| Formula | Space group | Theory | Result |
|---|---|---|---|
| La4NS3 | Cmmm | ML-r2SCAN | interband contribution to ε_2 at 1.5 eV 3.40 |
| Li3Gd(GaO3)2 | P21/c | ML-r2SCAN | maximum integrated spin magnetization within an atomic sphere 6.92 μB |